# Approximate values from a learned model for materials that may not exist (not calculations)

Compound	Space group	Method	Energy at which direct absorption first reaches 1 per micrometre [eV]
FrTlSbF5	No. 12	ML-r2SCAN shifted to the HSE06 gap	5.20
CaZnMg2F8	No. 65	ML-r2SCAN+U shifted to the HSE06 gap	8.80
B8H6BrCl3O	No. 2	ML-r2SCAN+rVV10 shifted to the HSE06 gap	5.47
Rb2Be3O4	No. 72	ML-r2SCAN shifted to the HSE06 gap	6.29
AgInSeO	No. 24	ML-r2SCAN shifted to the HSE06 gap	0.86
Fr2NaYbCl6	No. 225	ML-r2SCAN+rVV10 shifted to the HSE06 gap	3.61
UWS5	P2221	ML-r2SCAN+U shifted to the HSE06 gap	1.47
SbC2H6SeCl5	No. 36	ML-r2SCAN+rVV10 shifted to the HSE06 gap	3.38